| compound | method | remark | n-type SBH [eV] |
|---|---|---|---|
| P6/mmm MgB2(10-10) on Fm-3m CaS(100) | ML-r²SCAN+rVV10 with HSE06 band edges | this method failed a lab check | 0.93 |
| NaH(100) (Fm-3m) with an In(001) (I4/mmm) overlayer | ML-r²SCAN+rVV10 with HSE06 band edges | this method failed a lab check | 2.45 |
| Au2O3(100) (Fdd2) with an YGe(001) (Cmcm) overlayer | ML-r²SCAN+rVV10 with HSE06 band edges | this method failed a lab check | 0.91 |
| I4/m Ti5Te4(100) on Fm-3m BaF2(111) | ML-r²SCAN+rVV10 with HSE06 band edges | this method failed a lab check | 2.41 |
| RuAl2(001) (Fddd) with a TaN(100) (Fm-3m) overlayer | ML-r²SCAN+rVV10 with HSE06 band edges | this method failed a lab check | 0.86 |
| InSe(0001) (R3m) with a WC(10-11) (P-6m2) overlayer | ML-r²SCAN+rVV10 with HSE06 band edges | this method failed a lab check | 0.39 |
| BN(110) (F-43m) with a Nb3B4(001) (Immm) overlayer | ML-r²SCAN+rVV10 with HSE06 band edges | this method failed a lab check | 3.14 |
| AlSb(110) (F-43m) with an Ag(100) (Fm-3m) overlayer | ML-r²SCAN+rVV10 with HSE06 band edges | this method failed a lab check | 1.03 |